Properties predicted by machine learning (not simulated directly).

[ML-r2SCAN+rVV10] film of NiAl(110) on Cr(110) (remark: this method failed a lab check): work of separation per unit area = 4.29 J m-2
[ML-r2SCAN+rVV10] film of FeNi3(110) on PtSb(10-10) (remark: this method failed a lab check): work of separation per unit area = 2.74 J m-2